Estimated by a model fitted to DFT

Task: estimate the ML-r²SCAN+rVV10 result for TlErS2(0001) with a CoAl(110) overlayer (remark: this method failed a lab check: work of separation).
Answer: work of separation 0.66 J/m²

Task: estimate the ML-r²SCAN+rVV10 result for Al(111) on MoB2(10−14) (rhombohedral MoB2 structure) (remark: this method has passed no lab check, and failed one on pairs that react).
Answer: work of separation 2.68 J/m²

Q: What does ML-r²SCAN+rVV10 give for Sr3BiN(110) with a Sr2GeSe4(010) overlayer?
A: The work of separation is 1.23 J/m².

Q: What does ML-r²SCAN+rVV10 give for Pm-3m TiRu(100) on I4/mmm Sr4As2O(001) (remark: this method failed a lab check: work of separation)?
A: The work of separation is 1.72 J/m².

Task: estimate the ML-r²SCAN+rVV10 result for ThO2(111) with a Ti3O(0001) overlayer (remark: this method failed a lab check: work of separation).
Answer: work of separation 2.08 J/m²

Q: What does ML-r²SCAN+rVV10 give for hexagonal C(0001) with an Os(0001) overlayer?
A: The work of separation is 0.65 J/m².

Task: estimate the ML-r²SCAN+rVV10 result for trigonal La2O3(0001) with a Ni3Sn4(100) overlayer (remark: this method failed a lab check: work of separation).
Answer: work of separation 1.32 J/m²

Q: What does ML-r²SCAN+rVV10 give for TaNi2(110) with a ZrN(100) overlayer?
A: The work of separation is 2.98 J/m².

Task: estimate the ML-r²SCAN+rVV10 result for Mg(10-10) with a PtSi(100) overlayer.
Answer: work of separation 2.41 J/m²

Task: estimate the ML-r²SCAN+rVV10 result for Sb2Te3(0001) with a tetragonal ZrO2(001) overlayer.
Answer: work of separation 0.35 J/m²

Q: What does ML-r²SCAN+rVV10 give for NaBr(100) with a BaAg5(10-10) overlayer (remark: this method failed a lab check: work of separation)?
A: The work of separation is 0.4 J/m².

Q: What does ML-r²SCAN+rVV10 give for Ga(010) on SrMoO4(001) (scheelite structure) (remark: this method failed a lab check: a work of adhesion's change between two substrates)?
A: The work of separation is 0.33 J/m².

Q: What does ML-r²SCAN+rVV10 give for Pt(100) with a RhTe(10-10) overlayer?
A: The work of separation is 2.39 J/m².

Q: What does ML-r²SCAN+rVV10 give for SnTe(110) with a Ta(100) overlayer (remark: this method failed a lab check: work of separation)?
A: The work of separation is 2.32 J/m².

Q: What does ML-r²SCAN+rVV10 give for F-43m ZnTe(110) on P-3m1 Mg3Sb2(10-11)?
A: The work of separation is 0.34 J/m².

Task: estimate the ML-r²SCAN+rVV10 result for Fm-3m YH2(111) on P63/mmc Hf3Al3C5(0001).
Answer: work of separation 1.73 J/m²

Q: What does ML-r²SCAN+rVV10 give for R-3m Pt3Te4(0001) on C2/m NbAs2(20-1)?
A: The work of separation is 0.83 J/m².

Task: estimate the ML-r²SCAN+rVV10 result for V2AlC(0001) with a TaN(10-11) (P-62m) overlayer.
Answer: work of separation 4.47 J/m²

Q: What does ML-r²SCAN+rVV10 give for Ru(0001) on C(0001) (graphite structure) (remark: this method failed its lab check)?
A: The work of separation is 0.78 J/m².

Task: estimate the ML-r²SCAN+rVV10 result for Fddd TiSi2(111) on Cmc21 Sr2Nb2O7(010) (remark: this method failed a lab check: work of separation).
Answer: work of separation 0.84 J/m²

Q: What does ML-r²SCAN+rVV10 give for Mo(110) on ZnTiO3(0001) (ilmenite structure) (remark: this method failed a lab check: a work of adhesion's change between two substrates)?
A: The work of separation is 1.6 J/m².

Q: What does ML-r²SCAN+rVV10 give for R-3m As(0001) on P63/mmc Ta2AlC(0001)?
A: The work of separation is 2.38 J/m².

Q: What does ML-r²SCAN+rVV10 give for Cu3NbSe4(110) with a V3B2(201) overlayer (remark: this method failed a lab check: work of separation)?
A: The work of separation is 2.29 J/m².

Q: What does ML-r²SCAN+rVV10 give for Fm-3m ScSb(100) on Pnma AlO2H(100) (remark: this method failed a lab check: work of separation)?
A: The work of separation is 0.31 J/m².

Q: What does ML-r²SCAN+rVV10 give for Pd(100) with a NiB(110) overlayer?
A: The work of separation is 3.65 J/m².

Task: estimate the ML-r²SCAN+rVV10 result for Ti(0001) with a W2C(010) overlayer.
Answer: work of separation 5.64 J/m²

Q: What does ML-r²SCAN+rVV10 give for TaP(101) with a CuAl2(101) overlayer?
A: The work of separation is 2.58 J/m².

Q: What does ML-r²SCAN+rVV10 give for P21/c TaON(11-1) on P4/nmm BaHBr(001)?
A: The work of separation is 0.41 J/m².

Task: estimate the ML-r²SCAN+rVV10 result for CaSnF6(01-12) with a Zr5Te4(100) overlayer (remark: this method failed a lab check: work of separation).
Answer: work of separation 0.67 J/m²

Q: What does ML-r²SCAN+rVV10 give for RhSi(110) with an YbSi2(11-21) overlayer?
A: The work of separation is 2.42 J/m².

Task: estimate the ML-r²SCAN+rVV10 result for NbAs2(001) with a Th(100) overlayer.
Answer: work of separation 3.32 J/m²

Q: What does ML-r²SCAN+rVV10 give for AgScO2(01-12) with a SnO2(100) overlayer?
A: The work of separation is 1.29 J/m².